Surrogate-model predictions

estimated HSE06 predicts that Y on the Hf sublattice directly beside a single As atom replacing Hf in monoclinic HfO2 has a binding energy (positive if they attract) (As_Hf(-3) + Y_Hf(-1) → As_Hf–Y_Hf(-4)) of -0.44 eV.

surrogate HSE06 hybrid DFT gives vanadium replacing C next to interstitial Co in 4H-SiC a binding energy (positive if they attract) (vanadium_C(0) + Co_i(+1) → vanadium_C–Co_i(+1)) of 0.81 eV.

surrogate HSE06 gives a F_O substitution next to a tin atom occupying an aluminum site in α-Al2O3 in R-3c a binding energy (positive if they attract) (F_O(-1) + Sn_Al(-1) + 2 e⁻ → F_O–Sn_Al(-4)) of 2.16 eV.